Estimated by a model fitted to DFT

estimated r2SCAN+rVV10 gives the TaTe2(20-1)/NaF(100) interface (remark: this method failed a lab check: work of separation) an interface separation energy of 0.25 J/m².
estimated r2SCAN+rVV10 predicts that R-3c InF3(0001) on R-3c TeO3(10-11) has an interface separation energy of 0.95 J/m².
estimated r2SCAN+rVV10 gives the RuS2(100)/InGaN2(100) [wurtzite (11-20)] interface an interface separation energy of 2.47 J/m².
estimated r2SCAN+rVV10 gives the TaRu(101)/BaSnF6(01-12) interface (remark: this method failed a lab check: work of separation) an interface separation energy of 2.22 J/m².
estimated r2SCAN+rVV10 predicts that Ni(001) on top of PtSi(111) (MnP type) (remark: this method has passed no lab check, and failed one on pairs that react) has a work of interfacial separation per unit area of 3.75 J/m².
estimated r2SCAN+rVV10 predicts that the Nb3Sn(100)/Pt(100) interface has an interface separation energy of 5.66 J/m².
estimated r2SCAN+rVV10 predicts that the NaInS2(10-14)/BaB2Se6(001) interface has an interface separation energy of 0.29 J/m².
estimated r2SCAN+rVV10 gives Fm-3m Co(111) on P63mc ZnS(0001)B (remark: this method failed a lab check: work of separation) an interface separation energy of 2.09 J/m².
estimated r2SCAN+rVV10 gives the PdSb2(111)/Ti3SiC2(0001) interface an interface separation energy of 3.43 J/m².
estimated r2SCAN+rVV10 gives the BaSe3(100)/WS2(0001) interface an interface separation energy of 0.24 J/m².
estimated r2SCAN+rVV10 gives the Sc5Ge3(0001)/AgCuS(001) interface (remark: this method failed a lab check: work of separation) an interface separation energy of 3.02 J/m².
estimated r2SCAN+rVV10 gives the WSe2(0001)/Sr2ZnN2(001) interface an interface separation energy of 0.51 J/m².
estimated r2SCAN+rVV10 gives the YSi(001)/Sn(110) interface an interface separation energy of 1.65 J/m².
estimated r2SCAN+rVV10 predicts that the BaNbO3(100)/HfGe2(010) interface has an interface separation energy of 2.11 J/m².
estimated r2SCAN+rVV10 gives the TiSe(10-10)/BaTe(100) interface (remark: this method failed a lab check: work of separation) an interface separation energy of 0.52 J/m².
estimated r2SCAN+rVV10 predicts that P-6m2 LiPd(0001) on R-3 In6WO12(0001) (remark: this method failed a lab check: work of separation) has an interface separation energy of 2.68 J/m².
estimated r2SCAN+rVV10 gives P63/mmc Zr(10-11) on P63/mmc Al5C3N(0001) (remark: this method failed a lab check: work of separation) an interface separation energy of 2.67 J/m².
estimated r2SCAN+rVV10 gives the Zr2Si(101)/BeO(10-10) interface (remark: this method failed a lab check: work of separation) an interface separation energy of 1.09 J/m².
estimated r2SCAN+rVV10 gives the LiPd(10-11)/RuAl(111) interface an interface separation energy of 3.12 J/m².
estimated r2SCAN+rVV10 predicts that the TiSi(210)/MgCN2(01-12) interface (remark: this method failed a lab check: work of separation) has an interface separation energy of 0.5 J/m².
estimated r2SCAN+rVV10 gives the Au(100)/Fe3Al(110) interface an interface separation energy of 3.61 J/m².
estimated r2SCAN+rVV10 predicts that the BaCu4S3(010)/Li2S(111) interface has an interface separation energy of 0.53 J/m².
estimated r2SCAN+rVV10 gives the Ru(10-10)/In4Se3(100) interface (remark: this method failed a lab check: work of separation) an interface separation energy of 2.67 J/m².
estimated r2SCAN+rVV10 gives the Fe3Al2Si4(010)/ThN(100) interface an interface separation energy of 2.04 J/m².
estimated r2SCAN+rVV10 gives P41212 SiO2(100) on Fd-3m Ge(111) an interface separation energy of 2.28 J/m².
estimated r2SCAN+rVV10 gives the MoP(10-11)/ZrNi3(10-10) interface an interface separation energy of 4.44 J/m².
estimated r2SCAN+rVV10 gives Sc(0001) on top of Y2Si2O7(110) (thortveitite type) (remark: this method failed a lab check: a work of adhesion's change between two substrates) a work of interfacial separation per unit area of 1.66 J/m².
estimated r2SCAN+rVV10 predicts that the NiB(010)/MgAl2O4(100) interface (remark: this method failed a lab check: work of separation) has an interface separation energy of 0.93 J/m².
estimated r2SCAN+rVV10 gives the NbSb2(20-1)/Bi2Ir2O7(100) interface an interface separation energy of 1.41 J/m².
estimated r2SCAN+rVV10 predicts that Im-3m Ta(110) on I4/m Ti5Se4(110) has an interface separation energy of 2.39 J/m².
estimated r2SCAN+rVV10 gives the CuSe2(010)/YCo5(10-10) interface an interface separation energy of 2.92 J/m².
estimated r2SCAN+rVV10 predicts that P-4m2 AlGaAs2(100) [zincblende (110)] on Fd-3m Gd2Ti2O7(110) has an interface separation energy of 0.8 J/m².